Predictions of a model fitted to DFT for real and hypothetical materials (not simulated directly).

At the ML-DFT (r2SCAN) level, PdLuAs₂ (P4/nmm) shows a resistivity times mean free path along worst axis of 26 ×10⁻¹⁶ Ω m².
According to ML-DFT (r2SCAN), Sm2VGe3 (Pnma) has a resistivity times mean free path along worst axis of 69 ×10⁻¹⁶ Ω m².
According to ML-DFT (r2SCAN), Sc₃HfC₂Se₂ (P3m1) has a resistivity times mean free path along worst axis of 177 ×10⁻¹⁶ Ω m².
According to ML-DFT (r2SCAN), SnNb₂ (I4/mmm) has a resistivity times mean free path along worst axis of 18 ×10⁻¹⁶ Ω m².